Machine-learning estimates for known or invented materials (not calculations).

compound & functional & remark & density [g/cm³] \\
\hline
amorphous aluminum hafnium silicon lanthanum oxide (Hf/(Al+Hf+Si+La) = 0.27, Si/(Al+Hf+Si+La) = 0.09, La/(Al+Hf+Si+La) = 0.08) & ML-r2SCAN+rVV10 & a learned potential made the glass & 5.37 \\
amorphous Fe86Sr8B6 oxynitride with 59% N & ML-r2SCAN+rVV10 & a learned potential made the glass & 5.06 \\
amorphous silicon tungsten scandium oxide (W/(Si+W+Sc) = 0.17, Sc/(Si+W+Sc) = 0.14) & ML-r2SCAN+rVV10 & a learned potential made the glass & 3.15 \\
amorphous Zn66Mg17Ge10Sn7 oxide & ML-r2SCAN+rVV10 & a learned potential made the glass & 5.16 \\
amorphous SiCaON (33.5 at.% Si, 3.7 at.% Ca, 47.1 at.% O and 15.7 at.% N) & ML-r2SCAN+rVV10 & a learned potential made the glass & 2.55 \\
amorphous zirconium silicon oxide (Zr$_{0.54}$Si$_{0.46}$O$_2$) & ML-r2SCAN+rVV10 & a learned potential made the glass & 3.93 \\
amorphous hafnium zirconium silicon tantalum oxide (Zr/(Hf+Zr+Si+Ta) = 0.2, Si/(Hf+Zr+Si+Ta) = 0.19, Ta/(Hf+Zr+Si+Ta) = 0.13) & ML-r2SCAN+rVV10 & a learned potential made the glass & 7.07 \\
amorphous Al67Sr33 oxide & ML-r2SCAN+rVV10 & a learned potential made the glass & 3.52 \\